Surrogate-model predictions

When P6/mmm MgB2(0001) on F-43m CuI(111)B is calculated with ML-predicted r²SCAN+rVV10 (remark: this method failed a lab check: work of separation), the W_sep is 0.8 J/m^2. We ran ML-predicted r²SCAN+rVV10 on BaF₂(110) [Fm3̄m] deposited on CsBr(110) [Pm3̄m] and found that its W_sep is 0.6 J/m^2. When HfGe₂(010) [Cmcm] deposited on HfS₂(0001) [P3̄m1] is calculated with ML-predicted r²SCAN+rVV10 (remark: this method failed a lab check: work of separation), the W_sep is 1 J/m^2. We ran ML-predicted r²SCAN+rVV10 on ZrSi(111) [Cmcm] deposited on Ta₃B₂(110) [P4/mbm] and found that its W_sep is 4.1 J/m^2. We ran ML-predicted r²SCAN+rVV10 on P63/mmc Cd(10-10) on F-43m AlAs(110) (remark: this method failed a lab check: work of separation) and found that its W_sep is 0.9 J/m^2. When TaMoN(001) [P4/nmm] deposited on FeNi₃(100) [Pm3̄m] is calculated with ML-predicted r²SCAN+rVV10, the W_sep is 2.9 J/m^2. We ran ML-predicted r²SCAN+rVV10 on Fm-3m Pd(110) on Pm-3m RuAl(111) and found that its W_sep is 4.7 J/m^2. We ran ML-predicted r²SCAN+rVV10 on Cu(100) [Fm3̄m] deposited on Ta₅N₆(101̄0) [P6₃/mcm] and found that its W_sep is 3.6 J/m^2. We ran ML-predicted r²SCAN+rVV10 on Cmcm CaTi2O4(001) on Pca21 ZrO2(100) (remark: this method failed a lab check: work of separation) and found that its W_sep is 1.5 J/m^2. We ran ML-predicted r²SCAN+rVV10 on Pm-3m BaZrO3(110) on Pnma SnS(100) and found that its W_sep is 0.5 J/m^2. When Cmc21 Ge2ON2(110) on I41/a CaWO4(001) is calculated with ML-predicted r²SCAN+rVV10, the W_sep is 1.5 J/m^2. When Sc(0001) on Al-ended Ta2AlC(0001) (211 MAX structure) is calculated with ML-predicted r²SCAN+rVV10 (remark: this method has passed no lab check, and failed one on pairs that react), the W_sep is 3.1 J/m^2. We ran ML-predicted r²SCAN+rVV10 on Co(110) [Fm3̄m] deposited on Fe₂B(211) [I4/mcm] and found that its W_sep is 4.4 J/m^2. When NbIr(100) [P4/mmm] deposited on PbS(100) [Fm3̄m] is calculated with ML-predicted r²SCAN+rVV10 (remark: this method failed a lab check: work of separation), the W_sep is 2.4 J/m^2. When MgO₂H₂(0001) [P3̄m1] deposited on LiBr(100) [Fm3̄m] is calculated with ML-predicted r²SCAN+rVV10, the W_sep is 0.3 J/m^2. We ran ML-predicted r²SCAN+rVV10 on Zr₃O(0001) [R3̄c] deposited on AlPO₄(0001) [P3₁21] (remark: this method failed a lab check: work of separation) and found that its W_sep is 2.5 J/m^2.